Rough figures, taken from calculations and perturbed at random.

We report the approximate HSE06 complex binding energy (energy released on pairing) for neutral defects for Mg on Ga's site next to Se on As's site in zinc-blende GaAs (F-43m) as about 1.78 eV.
With exchange and correlation described by approximate r2SCAN, the activation energy of diffusion for V(Ag)-mediated Ru(Ag) diffusion in metallic silver is about 2.0 eV.
Note on C replacing Ge or Si at the interface between Si0.5Ge0.5 and the Si(001) substrate (1.69×10¹⁴ per cm²) (remark: the alloy is an ordered stand-in): relative energy ΔE (Si site, Si atomic layer 6, main interface site = 0) with approximate r2SCAN is 0.05 eV.
[approximate r2SCAN] The transition level ε(-/+) measured from the VBM for a complex of a substitutional sulfur impurity and a substitutional arsenic impurity in germanium (remark: at or just beyond a band edge in HSE06) is about 1.0 eV.
For a system consisting of a complex of antisite oxygen on the nitrogen sublattice and aluminum incorporated on the silicon sublattice in sinoite (disilicon dinitride oxide), the approximate r2SCAN lowest energy found relative to the nearest-neighbour configuration for defects 3.9 Å apart in charge state 0 is about 1.1 eV.
With the approximate r2SCAN functional, the E_seg (relative to bulk GaAs) for bismuth substituted for arsenic at the interface of Al0.5Ga0.5As grown on GaAs(001) (0.78×10¹⁴ per cm²) works out to -0.04 eV.
Approximate HSE06 puts the metastable transition level ε(+/2+) measured down from the CBM for a complex of a hydrogen interstitial defect and a hydrogen interstitial defect in boron nitride (No. 216) at 2.67 eV.
Property: E_seg (relative to bulk In0.25Ga0.75N); system: Sc in place of Ga or In at the interface of In0.25Ga0.75N on GaN(0001) (2.85×10¹⁴ per cm²) (remark: a nearly equal site gives another shift); approximate r2SCAN value: about -0.04 eV.
At the approximate HSE06 level, the complex binding energy (energy released on pairing) for (B(Ga)–V(N))³⁺ from B(Ga)⁰ + V(N)³⁺ for a complex of a nitrogen vacancy and boron incorporated on the gallium sublattice in gallium mononitride is 1.57 eV.
With approximate r2SCAN, the migration energy barrier E_m parallel to the (1 0 0) plane for Pt migration by the interstitial mechanism in ZrO2 (P21/c, monoclinic, charge 0) (remark: The lowest form's or the saddle's largest moves, in the smaller cell and then in HSE06, add up to over 0.8 Å, so HSE06's value is less sure) is 2.40 eV.
Property: work of separation with slabs frozen at the interface geometry; system: crystalline HfTa on amorphous HfO2 with 2 O/nm² between them (remark: a learned potential made the glass); approximate r2SCAN value: 3.35 J m-2.
Estimated lowest site segregation energy ΔE_seg for carbon in cobalt at 750 K (approximate r2SCAN): about -0.6 eV.
For reference, the approximate HSE06 transition level ε(0/+) measured down from the CBM for Ti on Al's site next to Zn on Al's site in wurtzite AlN (P63mc) is 4.9 eV.
In the approximate r2SCAN+rVV10 with HSE06 band edges description of a tetragonal BaAl2Te4(100)/tetragonal InGaSb2(100) [zincblende (110)] junction, the valence band offset (film relative to the substrate) is -1.77 eV.
For reference, the approximate r2SCAN with HSE06 band edges n-type SBH for the PdPb2/AlGaN2(0001) interface (remark: this method failed its lab check) is 1.59 eV.
Within approximate HSE06, the transition level ε(-/0) measured from the VBM for a complex of an oxygen vacancy and fluorine incorporated on the oxygen sublattice in cubic yttrium sesquioxide (No. 206) (remark: F_O–v_O(-1) has rearranged away from the named sites) comes to 5.08 eV.
The complex binding energy (energy released on pairing) for (N(O)–Ta(Sn))⁰ from N(O)⁻ + Ta(Sn)⁺ that approximate r2SCAN assigns to a complex of tantalum incorporated on the tin sublattice and nitrogen incorporated on the oxygen sublattice in rutile tin(IV) oxide (No. 136) is 0.93 eV.
What does approximate HSE06 with spin–orbit coupling give for the valence band offset (first layer relative to the second layer) of GaSb/Al0.9375Ga0.0625Sb on GaSb(001)? about 0.42 eV.
